Estimates from a network trained on simulations for possibly hypothetical materials:

Q: What does ML-r2SCAN+rVV10 give for ScZnAsS4 [C2/c]?
A: The shear modulus is 27.3 GPa.

Q: What does ML-r2SCAN+rVV10 with HSE06 band edges give for Rh(110)/YAgO2(10-10) (P63/mmc) (remark: this method failed a lab check)?
A: The electron barrier is 1.71 eV.

Q: What does ML-HSE06 with spin–orbit coupling give for the InAlAs (43.75% In)–AlAsSb (12.5% Sb) heterointerface, (001) orientation, at the in-plane lattice constant of InP (remark: this method failed a lab check)?
A: The electron barrier from the first layer into the second is 0.04 eV.

Q: What does ML-DFT-r2SCAN give for BaGd2Sn2S8 [Cc]?
A: The energy of formation is -1.52 eV per atom.

Task: estimate the ML-HSE06 with spin–orbit coupling result for the In0.4375Al0.0625Ga0.5P–AlAsP (31.25% P) heterointerface, (001) orientation, at the in-plane lattice constant of In0.1875Ga0.8125P (remark: this method failed a lab check).
Answer: electron barrier from the first layer into the second -0.38 eV

Q: What does ML-r2SCAN with HSE06's shift give for amorphous Zr61Sr23Al16 oxide (remark: a learned potential made the glass; this method failed a lab check)?
A: The estimated Tauc gap is 5.32 eV.

Q: What does ML-DFT-r2SCAN give for Ba3La2InO9 [P-3m1]?
A: The bulk modulus is 104 GPa.

Task: estimate the ML-r2SCAN+rVV10 result for C15F12N2O4 [P-1].
Answer: mean electron mass 7.7 electron masses

Task: estimate the ML-RPBE result for a (0001)-oriented Cu5S3 surface [R-3m].
Answer: adsorption energy of O by RPBE 1.95 eV

Q: What does ML-HSE06 with spin–orbit coupling give for the In0.4375Al0.5625As0.9375P0.0625–In0.375Al0.375Ga0.25As heterointerface, (001) orientation, at the in-plane lattice constant of AlAs (remark: this method failed a lab check)?
A: The electron barrier from the first layer into the second is -0.19 eV.

Task: estimate the ML-r2SCAN+rVV10 result for the Ta2NiS6 bilayer (remark: this method failed a lab check).
Answer: work of separation 0.328 J/m²

Task: estimate the ML-r2SCAN+rVV10 result for P21/m ZrS3(001) on P-31m Ta2N(10-10) (remark: this method failed a lab check).
Answer: work of separation 2.44 J/m²

Task: estimate the ML-DFT-HSE06 result for a (010)-oriented Ga3PTe3 surface [Pc] (from the bulk band edges).
Answer: ionization potential 4.99 eV

Q: What does ML-r2SCAN+rVV10 give for amorphous silicon calcium oxynitride (Si0.96Ca0.04O0.621N0.893) (remark: a learned potential made the glass)?
A: The Young's modulus is 176 GPa.

Q: What does ML-r2SCAN+rVV10 with HSE06 band edges give for Hf(0001)/N(111) (Fd-3m), fit 3 (remark: this method failed a lab check)?
A: The electron barrier is 3.52 eV.

Task: estimate the ML model of a dielectric-dependent hybrid with spin–orbit coupling result for KNbO3/Sr0.5Pb0.5TiO3 on PbTiO3(001) (remark: this method failed a lab check).
Answer: electron barrier from the first layer into the second 0.65 eV

Task: estimate the ML-DFT-r2SCAN result for a (221)-oriented Tm5Rh4Ga10 surface [P4/mbm].
Answer: surface energy 1.50 J/m²

Q: What does ML-r2SCAN+U+rVV10 give for PuMnPH2CO6 [P-1]?
A: The shear modulus is 31.8 GPa.

Task: estimate the ML-r2SCAN+rVV10 result for Na2TiP2 [Ibam].
Answer: hole mass 0.55 m_e

Q: What does ML-r2SCAN+rVV10 give for BaRhSn [P21/c]?
A: The shear modulus is 16.9 GPa.

Q: What does ML-DFT-r2SCAN give for Al2O3 with a crystalline Ag3Nb metal gate (remark: a learned potential made the glass; this method failed a lab check)?
A: The effective work function is 4.18 eV.

Task: estimate the ML-DFT-HSE06 result for a (110)-oriented PbSiO3 surface [P41] (from the bulk band edges).
Answer: ionization potential 6.69 eV

Q: What does ML-DFT-r2SCAN give for a (110)-oriented LuMg surface [Pm-3m]?
A: The surface energy is 1.14 J/m².

Q: What does ML-DFT-r2SCAN give for Ca13Mn13Ga4 [P-1]?
A: The energy of formation is -0.08 eV per atom.